Gd2Se4O11 (C2/c) / ML-r²SCAN / spacing between the uppermost valence band and the next one of like spin 0.019 eV
Fr3Co2F9 (C2/c) / ML-r2SCAN+U / spacing between the uppermost valence band and the next one of like spin 0.003 eV
K2MnNb6Cl18 (R-3) / ML-r2SCAN+U / spacing between the uppermost valence band and the next one of like spin 0.327 eV
Ba2CaCoSb2F14 (C2/c) / ML-r2SCAN+U / spacing between the uppermost valence band and the next one of like spin 0.003 eV
SrNiVF6 (C2/c) / ML-r2SCAN+U / spacing between the uppermost valence band and the next one of like spin 0.001 eV
SrMg2V3F18 (P42/m) / ML-r2SCAN+U / spacing between the uppermost valence band and the next one of like spin 0.003 eV
CoSeAl(PO4)3 (P-1) / ML-r2SCAN+U / spacing between the uppermost valence band and the next one of like spin 0.027 eV
Tl2ReCl4F2 (I4/mmm) / ML-r2SCAN+rVV10 / spacing between the uppermost valence band and the next one of like spin 0.081 eV
KNiF4 (P1) / ML-r2SCAN+U / spacing between the uppermost valence band and the next one of like spin 0.409 eV
Pb3Ga2NpO9 (P-3m1) / ML-r²SCAN / spacing between the uppermost valence band and the next one of like spin 0.050 eV
GdAlMo2IrO10 (P42nm) / ML-r2SCAN+U / spacing between the uppermost valence band and the next one of like spin 0.003 eV
CrSn3SbMo3As6O28 (P3) / ML-r2SCAN+U / spacing between the uppermost valence band and the next one of like spin 0.122 eV
Fr2NaEuF6 (C2/c) / ML-r²SCAN / spacing between the uppermost valence band and the next one of like spin 0.000 eV
CsYCuI6 (P1) / ML-r2SCAN+rVV10 / spacing between the uppermost valence band and the next one of like spin 0.048 eV
CeBN2 (P-1) / ML-r²SCAN / spacing between the uppermost valence band and the next one of like spin 0.008 eV
KBaRuO4 (I4mm) / ML-r²SCAN / spacing between the uppermost valence band and the next one of like spin 0.041 eV
CaSm2Ta3Mo3PdO18 (R-3) / ML-r²SCAN / spacing between the uppermost valence band and the next one of like spin 0.012 eV
Ca6LaDyTa4Fe4O24 (P1) / ML-r2SCAN+U / spacing between the uppermost valence band and the next one of like spin 0.340 eV
Cs4Cr2In2Si2F19 (P21/c) / ML-r²SCAN / spacing between the uppermost valence band and the next one of like spin 0.016 eV
CaNb4VO12 (P1) / ML-r2SCAN+U / spacing between the uppermost valence band and the next one of like spin 0.033 eV
Na3Li3FeBr8 (P21/m) / ML-r2SCAN+U+rVV10 / spacing between the uppermost valence band and the next one of like spin 0.232 eV
Fe2Sc4O9 (P-3c1) / ML-r2SCAN+U+rVV10 / spacing between the uppermost valence band and the next one of like spin 0.000 eV
Bi7VO4Se8 (Pbam) / ML-r²SCAN / spacing between the uppermost valence band and the next one of like spin 0.009 eV
Li2ReCl4F2 (I4/mmm) / ML-r2SCAN+rVV10 / spacing between the uppermost valence band and the next one of like spin 0.165 eV